Predictions of a model fitted to DFT for known or invented materials (not first-principles results)

When Y3Ta3Ag6Mo2Pd4 [No. 127] is calculated with ML-r²SCAN, the vibrational Helmholtz energy A_vib at 100 K is 18 meV atom⁻¹.
We ran ML-r²SCAN+rVV10 on C5H8N4O [P21/c] and found that its net spin moment is 0.00 Bohr magnetons per atom.
We ran ML-r²SCAN shifted to the HSE06 gap on AgBi2CuCl8 [No. 13] and found that its static electronic birefringence is 0.10.
When a Ba2MgGa6(10-10) slab [No. 164] is calculated with ML-r²SCAN, the mean tensile surface stress (τ11 + τ22)/2 is 0.5 N/m.